Values estimated by a neural network for real and hypothetical materials.

amorphous Ti35H36Mg12O17 at 1.950 g/cm³ by ML-r2SCAN+rVV10 (remark: a learned potential made the glass) -> Young's modulus (Y) 105 GPa
a-Li₄₂In₁₁Sb₆Te₄₁ by ML-r2SCAN+rVV10 (remark: a learned potential made the glass) -> Young's modulus (Y) 30 GPa
a-Si₃₈C₃₈H₁₉O₅ (2.064 g/cm3) by ML-r2SCAN+rVV10 (remark: a learned potential made the glass) -> Young's modulus (Y) 126 GPa
Sc₈₃Si₁₇ amorphous alloy (1.996 g/cm3) by ML-r2SCAN+rVV10 (remark: a learned potential made the glass) -> Young's modulus (Y) 67 GPa